Estimates, from a fitted model

The ML-estimated volume per atom of GeInNa (room temperature) is 24.8 Å³ per atom.